compound; space group; functional; second-order elastic constant C11 [GPa]
Ba2Sr4Te3Se3; P21/m, monoclinic; ML-r2SCAN+rVV10; 67
Y17Zr20N40; R-3m; ML-r²SCAN; 382
Nb4Mo2Cr3; P-3m1, trigonal; ML-r²SCAN; 278
BaY4Sc; C2/m, monoclinic; ML-r²SCAN; 53
CuSiTe4; P2/m, monoclinic; ML-r2SCAN+rVV10; 72
C7H10ClN3O3S; P-1, triclinic; ML-r2SCAN+rVV10; 22
Ca2Sn; I4/mmm, tetragonal; ML-r²SCAN; 68
V4Zn3Cr6O22; I41/a, tetragonal; ML-r2SCAN+U; 306